Machine-learning estimates, not calculations

| crystal | functional | remark | work of separation [J/m²] |
|---|---|---|---|
| Fm-3m ScSb(100)/R3m BaTiO3(11-20) | estimated r²SCAN+rVV10 | this method failed a lab check: work of separation | 1.32 |
| Pm-3m Pd3Sn(111) on Pm-3m CuAu3(110) | estimated r²SCAN+rVV10 | - | 2.44 |
| Pm-3m Ca3SnO(100)/Fm-3m BaSe(100) | estimated r²SCAN+rVV10 | - | 0.7 |
| Pm-3m VIr3(100)/I4/mmm Tb2O2Te(102) | estimated r²SCAN+rVV10 | this method failed a lab check: work of separation | 2.17 |
| Fm-3m TbAs(100)/Pm-3m LaMg(100) | estimated r²SCAN+rVV10 | - | 2.04 |
| Cmcm ScSi(111)/R-3c Ga2O3(01-12) | estimated r²SCAN+rVV10 | this method failed a lab check: work of separation | 1.74 |
| P-4m2 AlInAs2(112) [zincblende (110)] on I4/mmm Na2HgO2(001) | estimated r²SCAN+rVV10 | - | 0.37 |
| P21/m TiS3(001)/P312 SrGeTeO6(0001) | estimated r²SCAN+rVV10 | - | 0.36 |
| Cmcm SrSn(111)/Pnma Pt2Ge3(100) | estimated r²SCAN+rVV10 | - | 2.12 |
| Fm-3m Rh2P(111)/I-42d CuGaSe2(101) | estimated r²SCAN+rVV10 | this method failed a lab check: work of separation | 1.29 |
| Pm-3m ScPt3(111)/R-3c GaF3(0001) | estimated r²SCAN+rVV10 | this method failed a lab check: work of separation | 2.22 |
| Fm-3m Pd(111)/F-43m CdS(110) | estimated r²SCAN+rVV10 | this method failed a lab check: work of separation | 1.64 |